Values estimated by a neural network (not first-principles results):

With ML-DD-r2SCANH with spin-orbit coupling, we obtain for Be₆TeS₅ (Pmm2) a predicted Eg of 3.66 eV.

Calculations on Cu₂ThI₃Cl₃ (R3c) with ML-HSE06 yield a predicted Eg of 3.17 eV.